Estimated by a model fitted to DFT

* CuS2(110) with a Mo2C(010) overlayer: surrogate r²SCAN+rVV10 ideal work of separation 3.29 J/m^2
* Fm-3m YSb(100) on Fd-3m LiZn(111): surrogate r²SCAN+rVV10 ideal work of separation 0.82 J/m^2